NbFeCoAl in F-43m, cubic by ML-r2SCAN => plasma frequency ωp 3.41 eV
Fe2O3 in Immm, orthorhombic, (001) facet by ML-r2SCAN+U => surface energy γ 0.96 J/m2
Zn5N3 in P-31m, trigonal by ML-r2SCAN => rigidity modulus 43.0 GPa
amorphous Te68Zr32 oxide by ML-r2SCAN+rVV10 (remark: a learned potential made the glass) => mass density ρm 5.30 g cm⁻³
CaGeN2(001) [I-42d] with a CuPN2(101) [I-42d] overlayer by ML-r2SCAN+rVV10 (remark: this method failed a lab check) => work of separation 2.66 J/m2
Pd(111) on N-ended Ta2N(0001) (ε-Fe2N structure) by ML-r2SCAN+rVV10 (remark: this method failed a lab check) => work of separation 2.31 J/m2
amorphous germanium magnesium oxynitride (Mg/(Ge+Mg) = 0.38, N/(N+O) = 0.12) by an ML model of a learned potential => ρ_mass 3.57 g cm⁻³
Zr3C2Au2 in R-3m, rhombohedral by ML-r2SCAN => bulk modulus 163 GPa